Provenance: each value below was estimated by a machine-learned model emulating the named method, and none was calculated or measured. Some random noise has been added.

Within the ML-predicted DFT-HSE06 approximation, the binding energy E<sub>b</sub> (neutral pair from neutral constituents, positive means attraction) for a defect pair of nickel replacing silicon and yttrium replacing germanium (NiSi–YGe) in zinc-blende Si<sub>0.5</sub>Ge<sub>0.5</sub> (an ordered alloy) takes the value 2.5 eV.
The short answer is that the ML-predicted DFT-r2SCAN dopant segregation energy for an interstitial aluminum atom at the interface of HfH₂ on Si(100) (remark: an idealized interface) is about -2.5 eV.
If you need the minimum segregation energy (interface minus semiconductor interior, at the most favourable site) for beryllium on the Si sublattice at an interface site in the HfGe/Si(100) stack (remark: an idealized interface), ML-predicted DFT-r2SCAN gives -2.1 eV.
In ML-predicted DFT-r2SCAN, the interfacial dopant segregation energy associated with interstitial chromium in the interfacial region of Pt₃Sn/Ge(100) (remark: an idealized interface) is -2.3 eV.
In this work, the work of separation (relaxed, with the impurity staying on whichever surface gives the lower energy) for the interface between Sn(100) and Co-terminated FeSi-structured CoSi(111) containing 8.3 titanium atoms per square nanometre (remark: this method has passed no lab check, and failed one on pairs that react) at the ML-predicted r2SCAN+rVV10 level is 2.8 J m⁻².
